Properties predicted by machine learning for known or invented materials:

We ran ML-r2SCAN on LaZn4 on InAs(001) and found that its interface energy is -0.35 J/m². We ran ML-r2SCAN on Co/GaN(000-1) and found that its interface energy is 2.75 J/m². We ran ML-r2SCAN on HfN/H-terminated diamond(100) and found that its interface energy is 1.59 J/m². When PtBi/AlN(0001) is calculated with ML-r2SCAN, the interface energy is 1.99 J/m². We ran ML-r2SCAN on PtSn4/GaSb(100) and found that its interface energy is 0.49 J/m². When HfIr3/H-terminated diamond(111) is calculated with ML-r2SCAN, the interface energy is 1.31 J/m². We ran ML-r2SCAN on YZn12 on ZnSe(001) and found that its interface energy is 0.47 J/m². We ran ML-r2SCAN on ZrOs2/AlGaN2(0001) and found that its interface energy is 0.43 J/m². When RuAl on Cd2SeTe(001) is calculated with ML-r2SCAN, the interface energy is 0.94 J/m². When Tm/InAlAs2(110) is calculated with ML-r2SCAN, the interface energy is -2.93 J/m². When Pd2Ga/ZnO(000-1) is calculated with ML-r2SCAN, the interface energy is 1.35 J/m². When WNi4/CdTe(110) is calculated with ML-r2SCAN, the interface energy is 1.25 J/m². When MoB/c-BN(110) is calculated with ML-r2SCAN, the interface energy is 4.44 J/m². When Hf2Ga3/AlGaAs2(110) is calculated with ML-r2SCAN, the interface energy is 0.92 J/m². When YAs on ZnTe(110) is calculated with ML-r2SCAN, the interface energy is 0.11 J/m². We ran ML-r2SCAN on Ti3Sb on InGaAs2(001) and found that its interface energy is -0.21 J/m². We ran ML-r2SCAN on NiSb/AlP(001) and found that its interface energy is 1.06 J/m². We ran ML-r2SCAN on PdGa/BeTe(001) and found that its interface energy is 1.00 J/m². When Rh3Se8 on AlN(000-1) is calculated with ML-r2SCAN, the interface energy is 2.01 J/m². When YIr2/Si(100) is calculated with ML-r2SCAN, the interface energy is -0.15 J/m². When ZrOs/Cd2SeTe(001) is calculated with ML-r2SCAN, the interface energy is 0.30 J/m². We ran ML-r2SCAN on Yb/Ga2AsP(110) and found that its interface energy is -2.30 J/m². We ran ML-r2SCAN on ScP on AlP(001) and found that its interface energy is 1.11 J/m². We ran ML-r2SCAN on LaSi2/ZnSe(110) and found that its interface energy is -0.76 J/m². When CuZn/GaN(0001) is calculated with ML-r2SCAN, the interface energy is 1.41 J/m². We ran ML-r2SCAN on Hf2Au/Ga2AsP(110) and found that its interface energy is 0.29 J/m². When PdCu/InP(100) is calculated with ML-r2SCAN, the interface energy is -0.11 J/m². When Pt7Cu/c-BN(001) is calculated with ML-r2SCAN, the interface energy is 4.02 J/m². We ran ML-r2SCAN on ZrH/SiGe(110) and found that its interface energy is -0.18 J/m². We ran ML-r2SCAN on ScB2/F-terminated diamond(100) and found that its interface energy is -2.30 J/m². When Sc5Sn3/Si(110) is calculated with ML-r2SCAN, the interface energy is 0.15 J/m². When YZn12 on ZnSe(110) is calculated with ML-r2SCAN, the interface energy is 0.61 J/m².